Crystal	Space group	System	Functional	Remark	Result
I-42d CuGaSe2(110) on Fm-3m CsH(110)	-	-	ML-r²SCAN+rVV10 with HSE06 band edges	-	valence band discontinuity ΔE_v (positive if higher in the film) 0.78 eV
PdSeO₄·H₂O	C2/c, monoclinic	-	ML-r²SCAN+U and HSE06	-	clamped-ion dielectric permittivity ε(∞) 3.33
SrGdAlTiO₆	P4/nmm, tetragonal	-	ML-DFT (r2SCAN)	-	formation energy from the elements -3.51 eV/atom
Tl₂Ti₃S₆	C2/m, monoclinic	(001) face	ML-RPBE	-	RPBE-calculated hydrogen adsorption energy ΔE_H* 0.88 eV
NiSi₂/F-terminated diamond (001) interface	-	-	ML-DFT (r2SCAN)	-	interfacial energy σ -2.99 J m⁻²
amorphous SiO2/HfO2 with an oxide layer of 50% Ge and 50% Y	-	-	ML-DFT (r2SCAN)	a learned potential made the glass; this method failed a lab check; the HfO2 is largely crystalline	ΔVt -0.190 V
Ag3Pd3O16	Pmma	-	ML-DFT (r2SCAN)	-	formation energy from the elements -0.04 eV/atom
YAg₂	Imma, orthorhombic	-	ML-DFT (r2SCAN)	-	intrinsic resistivity at 300 K 23.5 μΩ·cm
Sr₂BiGaTe₅	Cmc2₁, orthorhombic	(001) face	ML-r²SCAN+rVV10	-	VBM depth below vacuum 5.04 eV
Zr₆O₂N	Pnnm, orthorhombic	-	ML-DFT (r2SCAN)	-	estimated VBM–CBM gap 0.00 eV
Ca (calcium)	P6₃/mmc, hexagonal	dilute Si solute	ML-DFT (r2SCAN)	-	E_sol relative to the pure solute element -0.56 eV
RbK₂CaF₅	P4/mbm, tetragonal	(201) face, from the bulk band edges	ML-hybrid DFT (HSE06)	-	VBM depth below vacuum 7.62 eV
CoAl (110)–Al₂SiO₅ (001) (andalusite structure) interface	-	-	ML-r²SCAN+rVV10 with HSE06 band edges	-	n-SBH 3.51 eV
Rb₂ReO₂F₄	Cmc2₁, orthorhombic	-	ML-r²SCAN and HSE06	-	clamped-ion dielectric permittivity ε(∞) 2.33
cubic HfC (100)/monoclinic Ca₂Ga₂O₅ (001) stack	-	-	ML-r²SCAN+rVV10	this method failed a lab check	interfacial work of separation 1.32 J m⁻²
K₂BaMo₂O₈	R3m, rhombohedral	Oᵢ defect, in the growth that favours it most	ML-r²SCAN with HSE06 band edges	further charges may be stable	E_form (E_F at midgap) 2.16 eV
HfCu₂BiTe₂Au₂	P6₃/mmc, hexagonal	V_Te× defect, Te-rich	ML-r²SCAN+rVV10	-	ΔE_f 2.02 eV
Sb₄CaO₉	P2/c, monoclinic	(010) face	ML-DFT (r2SCAN)	-	VBM depth below vacuum 6.38 eV
KC2HO2N10·H2O	P21/c	-	ML-hybrid DFT (HSE06)	-	estimated VBM–CBM gap 4.24 eV
InAl3P4	P-43m	Al migration by the interstitial mechanism, charge: 3, path: the easiest	ML-r²SCAN on a learned potential's paths	-	diffusion energy barrier 1.66 eV
Ta₁₀Nb₈GaBiPd₄	C2/m, monoclinic	vacancy-mediated palladium self-diffusion, path: the easiest	ML-r²SCAN on a learned potential's paths	-	diffusion energy barrier 1.81 eV
amorphous Si74Mg26 oxynitride with 8% N	-	-	ML-DFT (r2SCAN)	a learned potential made the glass	estimated E_g (with band tails) 3.89 eV
Cs3TiOF5	I4mm	-	ML-DFT (r2SCAN)	-	clamped-ion dielectric permittivity ε(∞) 2.37
Ga2O3	P321	(03-32) surface	ML-r²SCAN+rVV10	-	VBM depth below vacuum 7.33 eV
SiSeTe	I41/a	temperature: 300	ML-DFT (r2SCAN)	-	isotope-pure κ_ph at room temperature, averaged over directions (BTE, r2SCAN) 0.59 W/(m·K)
Ba₆N₂S₃	C2/m, monoclinic	N_S defect	ML-hybrid DFT (HSE06)	further charges may be stable	transition level ε(+/0) measured from the VBM 0.61 eV
ScNi₃Cu₂	P6₃mc, hexagonal	-	ML-DFT (r2SCAN)	-	formation energy from the elements -0.24 eV/atom
F-43m BeTe(110) on Fm-3m HfO2(110)	-	-	ML-r²SCAN+rVV10 with HSE06 band edges	-	valence band discontinuity ΔE_v (positive if higher in the film) 3.60 eV
Co2Si on Cd2SeTe(110)	-	-	ML-DFT (r2SCAN)	-	interfacial energy σ 1.59 J m⁻²
Mn₂Cr₅Rh₅	C2/m, monoclinic	(311) face	an ML model of the study of adsorption in HSE06 (starting from r²SCAN's structures)	-	adsorption energy E_ads of CO calculated with the HSE06 hybrid functional -2.13 eV
cubic BaS (100)/tetragonal MgSiAs₂ (001) stack	-	-	ML-r²SCAN+rVV10	this method failed a lab check	interfacial work of separation 0.62 J m⁻²
CsNaMg2Si4O10F2	C2/m	-	ML-hybrid DFT (HSE06)	-	clamped-ion dielectric permittivity ε(∞) 2.33